compound	symmetry	method	result
Sc2MnB6	Pbam, orthorhombic	ML-r2SCAN meta-GGA	ρλ 42.7 ×10⁻¹⁶ Ω m²
Zr10Sc3Sb12Pt4	P4/mmm, tetragonal	ML-r2SCAN meta-GGA	minimum unscreened plasma energy over polarizations 1.43 eV